Estimated by a model fitted to DFT

[ML-estimated r2SCAN+rVV10] film of Mo₃Si (110) on Pt₂Ge (10-10): W_sep = 4.56 J/m²